Surrogate-model predictions for possibly hypothetical materials (not calculations):

ML-r²SCAN predicts that Ba3Y4O9(0001) [R-3, no. 148] has a predicted E_gap at the surface of 1.54 eV.